Estimates for ideal, clean interfaces

ML-estimated r2SCAN+rVV10 predicts that hexagonal YGa2(10-11) on a hexagonal LaSeF(10-12) substrate (remark: this method failed a lab check: work of separation) has a work of separation of 1.36 J/m².

ML-estimated r2SCAN+rVV10 gives hexagonal YB2(10-11) on a cubic LaRh2(111) substrate a work of separation of 2.85 J/m².

ML-estimated r2SCAN+rVV10 predicts that Nb2C(0001) covered by Au(001) (remark: this method has passed no lab check, and failed one on pairs that react) has a work of separation of 4.22 J/m².

ML-estimated r2SCAN+rVV10 predicts that P63/mmc Ru(10-10) on Cmcm CaTi2O4(010) has a work of separation of 2.96 J/m².

ML-estimated r2SCAN+rVV10 predicts that P-62m TaN(10-10) on Pm-3m RuAl(100) has a work of separation of 5.67 J/m².

ML-estimated r2SCAN+rVV10 gives cubic MgPd(111) on a tetragonal TiGa3(001) substrate a work of separation of 2.79 J/m².

ML-estimated r2SCAN+rVV10 gives P4/mmm NbIr(100) on Fm-3m VH2(110) a work of separation of 3.71 J/m².

ML-estimated r2SCAN+rVV10 predicts that P4/mmm TiAl(110) on F-43m ZnSe(110) (remark: this method failed a lab check: work of separation) has a work of separation of 1.34 J/m².

ML-estimated r2SCAN+rVV10 predicts that Fm-3m NbN(100) on Cmcm YGe3(010) has a work of separation of 1.97 J/m².

ML-estimated r2SCAN+rVV10 predicts that orthorhombic AlGaN2(100) [wurtzite (11-20)] on a tetragonal CaMoO4(001) substrate has a work of separation of 2.2 J/m².

ML-estimated r2SCAN+rVV10 gives TaN(10-11) (P-6m2) on an orthorhombic CoGe2(201) substrate a work of separation of 3.78 J/m².

ML-estimated r2SCAN+rVV10 predicts that hexagonal Ta2GaC(0001) on an orthorhombic CaBr2(010) substrate (remark: this method failed a lab check: work of separation) has a work of separation of 0.9 J/m².